A fitted model's guesses for materials that may not exist (not simulated directly):

| Formula | Method | Remark | Threshold shift [V] |
|---|---|---|---|
| a-SiO₂/(U,Sr)Ox/a-HfO₂ (U:Sr = 75:25 in the interlayer) | ML-r²SCAN | a learned potential made the glass; this method failed a lab check; the HfO2 is largely crystalline | -0.35 |
| amorphous SiO₂–HfO₂ dielectric stack whose Sr–Zr–O interlayer contains 3.6×10¹⁴ cations per square centimetre (50% Sr and 50% Zr) | ML-r²SCAN | a learned potential made the glass; this method failed a lab check; the HfO2 is largely crystalline | -0.69 |
| a-SiO₂/(Nb,Pr)Ox/a-HfO₂ (Nb:Pr = 75:25 in the interlayer) | ML-r²SCAN | a learned potential made the glass; this method failed a lab check; the HfO2 is largely crystalline | -0.26 |
| a-SiO₂/BO_x/a-HfO₂ | ML-r²SCAN | a learned potential made the glass; this method failed a lab check; the HfO2 is largely crystalline | -0.14 |